| Formula | Method | Remark | Conduction-edge offset (insulator minus the semiconductor) [eV] |
|---|---|---|---|
| amorphous Al0.5Si0.5N1.17 on monolayer MoS2 | ML-r2SCAN with hybrid band edges | a learned potential made the glass; this method failed a lab check | 1.59 |